Estimated by a model fitted to DFT

Crystal	Space group	System	Functional	Result
m-HfO₂	-	Li–Re defect pair (Li_Hf–Re_Hf)	estimated HSE06	binding energy (positive if they attract) (between neutral defects) 6.07 eV
beta-Si3N4	P63/m	Ge on Si's site next to interstitial vanadium (V, which isn't a vacancy)	ML-estimated HSE06	binding energy (positive if they attract) (Ge_Si(0) + vanadium_i(0) → Ge_Si–vanadium_i(0)) 0.95 eV